formula, symmetry, theory, remark, result
Au(111) coating on Al-terminated Nb2AlC(0001), -, ML-r2SCAN+rVV10, this method failed a lab check, "effective work of adhesion min(W_sep, 2γ_metal) 2.43 J m⁻²"
SnU3Rb4O12, Im-3m, ML-r2SCAN, -, bulk/shear modulus ratio 2.09